Machine-learning estimates, not calculations

When hexagonal Ho(0001)/tetragonal W₅Si₃(110) is calculated with surrogate r²SCAN+rVV10, the W_sep is 3.8 J m-2.

We ran surrogate r²SCAN+rVV10 on tetragonal Pd₄Se(100)/cubic Pd(100) and found that its W_sep is 3.5 J m-2.

When C2 Ni5Ge3(110) on C2/m TaTe2(20-1) is calculated with surrogate r²SCAN+rVV10, the W_sep is 1.2 J m-2.

When a Rh(111)/Al-ended Ti₂AlN(0001) stack is calculated with surrogate r²SCAN+rVV10 (remark: this method has passed no lab check, and failed one on pairs that react), the W_sep is 4.9 J m-2.

When SiO₂(001) (I4̄2d)/tetragonal CaO₂(001) is calculated with surrogate r²SCAN+rVV10, the W_sep is 0.9 J m-2.

When P63/mmc Ti3AlC2(0001) on P213 CoSi(100) is calculated with surrogate r²SCAN+rVV10, the W_sep is 4.5 J m-2.

When Pm-3n V3Si(100) on P-3m1 SnSe2(0001) is calculated with surrogate r²SCAN+rVV10 (remark: this method failed a lab check: work of separation), the W_sep is 3.2 J m-2.

We ran surrogate r²SCAN+rVV10 on tetragonal La₂BiO₂(101)/cubic LiBr(100) (remark: this method failed a lab check: work of separation) and found that its W_sep is 0.7 J m-2.

When rhombohedral PdCoO₂(0001)/rhombohedral CdCl₂(0001) is calculated with surrogate r²SCAN+rVV10 (remark: this method failed a lab check: work of separation), the W_sep is 1.2 J m-2.

When Cmcm Ca3VN3(001) on I-42d CdSiAs2(110) is calculated with surrogate r²SCAN+rVV10, the W_sep is 1.3 J m-2.

We ran surrogate r²SCAN+rVV10 on P63/mmc Re(10-10) on R-3m NaInSe2(10-11) (remark: this method failed a lab check: work of separation) and found that its W_sep is 2 J m-2.

When Im-3m Mo(100) on Pm-3m TbMg(100) is calculated with surrogate r²SCAN+rVV10, the W_sep is 3.2 J m-2.

When hexagonal Hf₅Al₃N(101̄0)/tetragonal Y₂BiO₂(001) is calculated with surrogate r²SCAN+rVV10, the W_sep is 2.2 J m-2.

We ran surrogate r²SCAN+rVV10 on tetragonal LiOH(001)/cubic BaSe(100) and found that its W_sep is 0.4 J m-2.

When cubic VIr₃(100)/cubic SiGe(110) is calculated with surrogate r²SCAN+rVV10 (remark: this method failed a lab check: work of separation), the W_sep is 4.5 J m-2.

We ran surrogate r²SCAN+rVV10 on K(110) on Ta3N5(110) (pseudobrookite structure) (remark: this method failed its lab check) and found that its W_sep is 1 J m-2.

We ran surrogate r²SCAN+rVV10 on Cmcm Hf3AlN(001) on Pna21 CdP2(100) (remark: this method failed a lab check: work of separation) and found that its W_sep is 1.9 J m-2.

We ran surrogate r²SCAN+rVV10 on cubic BaSnO₃(110)/cubic CuBr(100) and found that its W_sep is 0.9 J m-2.

When hexagonal MoP(0001)/rhombohedral IrF₃(0001) is calculated with surrogate r²SCAN+rVV10 (remark: this method failed a lab check: work of separation), the W_sep is 4.1 J m-2.

When Au(111) on HfO2(001) (tetragonal zirconia structure) is calculated with surrogate r²SCAN+rVV10 (remark: this method failed a lab check: a work of adhesion's change between two substrates), the W_sep is 0.6 J m-2.

We ran surrogate r²SCAN+rVV10 on trigonal PtTe₂(0001)/hexagonal WB₂(0001) and found that its W_sep is 2.1 J m-2.

When cubic Co₂MnSn(111)/orthorhombic PtSi(101) is calculated with surrogate r²SCAN+rVV10, the W_sep is 3.7 J m-2.

When orthorhombic La₂TiO₅(001)/orthorhombic HfGeTe₄(010) is calculated with surrogate r²SCAN+rVV10, the W_sep is 0.6 J m-2.

We ran surrogate r²SCAN+rVV10 on a Na(110)/TiSi-ended Ti₅Si₃(0001) stack (remark: this method has passed no lab check, and failed one on pairs that react) and found that its W_sep is 1.2 J m-2.